Predictions of a model fitted to DFT for materials that may not exist:

[ML-r2SCAN] Sr₃NiSn (No. 59): minimum plasma frequency = 0.93 eV
[ML-r2SCAN] ordered Hf₀.₇₅Ti₀.₂₅Ir₃ (No. 123): minimum plasma frequency = 5.23 eV
[ML-r2SCAN] LaTb₂Mn₂Zn₁₃Ga₃ (No. 63): minimum plasma frequency = 2.10 eV
[ML-r2SCAN] Mg8AlAg6Au7 (P-1): minimum plasma frequency = 6.00 eV
[ML-r2SCAN] CaV₆As₄ (No. 187): minimum plasma frequency = 1.26 eV
[ML-r2SCAN] Mn₁₆Al₁₂Ga₃Cu₅ (No. 42): minimum plasma frequency = 1.79 eV
[ML-r2SCAN] Fe₃Sn₂Ge₄Mo₁₅ (No. 156): minimum plasma frequency = 2.20 eV
[ML-r2SCAN+rVV10] Tb₆Ge₂Te₃S (No. 12): minimum plasma frequency = 2.88 eV
[ML-r2SCAN] LaZnIn3 (I4mm): minimum plasma frequency = 2.53 eV
[ML-r2SCAN] PtS (Cmcm): minimum plasma frequency = 1.00 eV
[ML-r2SCAN] Au₃Zn₂Ga₂ (No. 12): minimum plasma frequency = 6.29 eV
[ML-r2SCAN] CaYNi₂Mg₂ (No. 164): minimum plasma frequency = 3.30 eV
[ML-r2SCAN] Ca₆HfGa₂Sn₉Rh₁₂ (No. 156): minimum plasma frequency = 2.03 eV
[ML-r2SCAN+rVV10] CaLa₄As₅ (No. 71): minimum plasma frequency = 1.95 eV
[ML-r2SCAN] Sr2V9Ge5C3 (Cmcm): minimum plasma frequency = 1.17 eV
[ML-r2SCAN+rVV10] SrLaBi (P4/nmm): minimum plasma frequency = 0.77 eV
[ML-r2SCAN] Ca₂Te₃PdGa₄ (No. 115): minimum plasma frequency = 1.26 eV
[ML-r2SCAN] ordered CaIn₀.₂₅Al₀.₇₅ (No. 25): minimum plasma frequency = 2.02 eV
[ML-r2SCAN] La₂AgSc (No. 25): minimum plasma frequency = 2.35 eV
[ML-r2SCAN] Mg₃Al₄PdRu₈ (No. 107): minimum plasma frequency = 2.33 eV
[ML-r2SCAN] LaAg₅Cd₇ (No. 44): minimum plasma frequency = 3.92 eV
[ML-r2SCAN+rVV10] V2Au3 (C2/m): minimum plasma frequency = 2.00 eV
[ML-r2SCAN] Hf13Sc2N4 (C2221): minimum plasma frequency = 1.78 eV
[ML-r2SCAN] Ni₂InSn (No. 123): minimum plasma frequency = 5.88 eV